# Predictions of a model fitted to DFT (not first-principles results)

When WGa (Cmmm) is calculated with ML-r²SCAN, the formation energy from the elements is 0.10 eV atom⁻¹.
We ran ML-r²SCAN on Ca$_6$Nb$_4$CrNiO$_{12}$ (P4mm) and found that its formation energy from the elements is -2.68 eV atom⁻¹.
We ran ML-r²SCAN on La3RuPb (P63/mmc) and found that its formation energy from the elements is -0.55 eV atom⁻¹.
We ran ML-GGA-PBEsol on Ti$_4$WC$_5$ (I4/m) and found that its formation energy from the elements is -0.80 eV atom⁻¹.
When Zn12IrPt4Au (Fm-3m) is calculated with ML-r²SCAN, the formation energy from the elements is -0.38 eV atom⁻¹.
When Ca$_3$Cu$_3$Sb$_2$P$_2$ (P$\bar{1}$) is calculated with ML-GGA-PBEsol, the formation energy from the elements is -0.74 eV atom⁻¹.
We ran ML-r2SCANh on Cu8LiGa27As18Se18 (Amm2) and found that its formation energy from the elements is -0.56 eV atom⁻¹.
When Zr$_5$Pt (P4/mmm) is calculated with ML-r²SCAN, the formation energy from the elements is -0.34 eV atom⁻¹.